Task: estimate the ML-r2SCAN result for triclinic U4Hf5P10 in No. 2.
Answer: figure of merit ρ_0λ 37.0 ×10⁻¹⁶ Ω m²

Q: What does ML-r2SCAN+rVV10 give for BaCaPt2Si2 in P4mm?
A: The figure of merit ρ_0λ is 17.8 ×10⁻¹⁶ Ω m².

Task: estimate the ML-r2SCAN result for monoclinic Ba7Au4Mg in No. 8.
Answer: figure of merit ρ_0λ 41.2 ×10⁻¹⁶ Ω m²

Q: What does ML-r2SCAN give for monoclinic Zr2Pt2CuIn3 in No. 8?
A: The figure of merit ρ_0λ is 27.3 ×10⁻¹⁶ Ω m².